Calculated results with some random noise added

compound & space group & case & theory & remark & result \\
\hline
Si-I & - & Cr-Ge pair (Cr_{i}–Ge_{Si}) & approximate HSE06 & - & E_bind for Ge_{Si}⁰ + Cr_{i}⁺ ⇌ (Ge_{Si}-Cr_{i})⁺ (energy released on pairing) -0.17 eV \\
InGaZnO4 & P2/m & vacancy of Zn next to a vacancy of Zn, an ordered alloy & approximate HSE06 & v_Zn–v_Zn can rearrange into a lower defect; the host may rearrange around v_Zn(+1); a lower state of v_Zn(+1) may be missing & E_bind for V_{Zn}²⁻ + V_{Zn}⁺ ⇌ (V_{Zn}-V_{Zn})⁻ (energy released on pairing) 1.74 eV \\
monoclinic HfO2 & P21/c & C on O's site next to interstitial H & approximate HSE06 & - & E_bind for C_{O}⁰ + H_{i}⁺ ⇌ (C_{O}-H_{i})⁺ (energy released on pairing) 1.19 eV \\
bixbyite In2O3 & Ia-3 & Sn on In's site next to a vacancy of In & approximate HSE06 & the host may rearrange around Sn_In–v_In(+2); the host may rearrange around v_In(+1) & E_bind for Sn_{In}⁺ + V_{In}⁺ ⇌ (Sn_{In}-V_{In})²⁺ (energy released on pairing) 0.32 eV \\
zinc-blende InP & F-43m & O-C pair (OP–CP) & approximate HSE06 & - & E_bind for C_{P}⁻ + O_{P}⁺ ⇌ (C_{P}-O_{P})⁰ (energy released on pairing) 0.46 eV \\
cubic diamond (C) & - & S-Be pair (SC–BeC) & approximate HSE06 & - & E_bind for neutral defects (energy released on pairing) 8.58 eV \\
β-Ga2O3 & C2/m & Ga-In pair (Ga_{i}–In_{Ga}) & approximate HSE06 & - & E_bind for In_{Ga}⁰ + Ga_{i}⁺ ⇌ (In_{Ga}-Ga_{i})⁺ (energy released on pairing) 0.67 eV \\
α-Al2O3 & - & Ge-Ca pair (GeAl–CaAl) & approximate HSE06 & - & E_bind for Ca_{Al}⁺ + Ge_{Al}⁺ ⇌ (Ca_{Al}-Ge_{Al})²⁺ (energy released on pairing) 0.11 eV \\
low quartz (O2Si) & - & Zr-C pair (ZrSi–CO) & approximate HSE06 & C_O–Zr_Si(+2) may not be converged & E_bind for C_{O}²⁺ + Zr_{Si}⁰ ⇌ (C_{O}-Zr_{Si})²⁺ (energy released on pairing) 1.35 eV \\
cubic BN & - & vacancy-S pair (VB–SN) & approximate HSE06 & - & E_bind for S_{N}⁺ + V_{B}²⁻ ⇌ (S_{N}-V_{B})⁻ (energy released on pairing) 4.53 eV \\
α-quartz GeO2 & - & H-N pair (H_{i}–N_{O}) & approximate HSE06 & the host may rearrange around N_O(+2) & E_bind for Fermi level at the host's own trapped hole's level (energy released on pairing) -1.85 eV \\
4H-CSi & - & H-Cl pair (H_{i}–Cl_{C}) & approximate HSE06 & - & E_bind for Cl_{C}²⁺ + H_{i}⁻ ⇌ (Cl_{C}-H_{i})⁺ (energy released on pairing) 1.96 eV \\